Properties predicted by machine learning for possibly hypothetical materials.

Ni2In3 on AlGaN2(0001) was studied in ML-r2SCAN meta-GGA, where its interfacial energy σ equals 1.66 J/m².
the osmium/gallium antimonide (100) metal-semiconductor junction was studied in ML-r2SCAN meta-GGA, where its interfacial energy σ equals 1.71 J/m².